Rough figures, taken from calculations and perturbed at random

With approximate HSE06, we obtain for a complex of the P_Si substitutional defect and As occupying one Si site at nearest-neighbour separation in SiGe, ordered as zinc blende (the real alloy is random) (remark: As_Si–P_Si(+1) can rearrange into a lower defect; As_Si–P_Si can rearrange into a lower defect) a E(+2/+1) − E_VBM of 0.6 eV.

Calculations on a H_i interstitial in cuprite Cu2O with approximate HSE06 (remark: the host may rearrange around H_i(-1)) yield a transition level above valence band (0/-1) of 1.99 eV.

Calculations on a complex of substitutional Ge on the Si site and the N interstitial at nearest-neighbour separation in diamond cubic Si [Fd-3m] with approximate HSE06 yield a position of the 0/-1 level above the VBM of 1.04 eV.

With approximate HSE06, we obtain for a vacancy on the O sublattice in the first coordination shell of substitutional Al on the Ge site in quartz-type GeO2 a transition level above valence band (0/-1) of 3.5 eV.